ML estimates for known or invented materials (not simulated directly)

Calculations on La5Pb3I [P63/mcm] with ML-r²SCAN yield an interband ε_2 at 2 eV of 16.

With ML-r²SCAN, we obtain for Rh₄Ir₄Zn₈Ca₃Ba [No. 12] an interband ε_2 at 2 eV of 19.

With ML-r²SCAN, we obtain for ThSiAsPd₂ [No. 129] an interband ε_2 at 2 eV of 16.

Calculations on Al2B5 [R-3m] with ML-r²SCAN yield an interband ε_2 at 2 eV of 7.

With ML-r²SCAN, we obtain for InCu₅Sc₁₂ [No. 71] an interband ε_2 at 2 eV of 15.

Calculations on Cd3GaRh2Au2 [C2221] with ML-r²SCAN yield an interband ε_2 at 2 eV of 14.

Calculations on Ga₆Ru [No. 65] with ML-r²SCAN yield an interband ε_2 at 2 eV of 31.

With ML-r²SCAN, we obtain for RhCuInZnTh [No. 129] an interband ε_2 at 2 eV of 17.

With ML-r²SCAN, we obtain for FeTePd₈Pb₂ [No. 81] an interband ε_2 at 2 eV of 23.

Calculations on V₂LaSi₂ [No. 139] with ML-r²SCAN yield an interband ε_2 at 2 eV of 21.

With ML-r²SCAN, we obtain for Rh₆Cu₂Ga₃Zn [No. 64] an interband ε_2 at 2 eV of 18.

With ML-r²SCAN, we obtain for ZnNi₂Sc₄ [No. 166] an interband ε_2 at 2 eV of 11.

Calculations on Ba3Mg5Be3NiAu9 [Pccm] with ML-r²SCAN yield an interband ε_2 at 2 eV of 14.

Calculations on Al₉NiCa₂ [No. 166] with ML-r²SCAN yield an interband ε_2 at 2 eV of 29.

Calculations on RhV₂Ge [No. 11] with ML-r²SCAN yield an interband ε_2 at 2 eV of 28.

Calculations on YBaP [No. 129] with ML-r2SCAN+rVV10 yield an interband ε_2 at 2 eV of 4.2.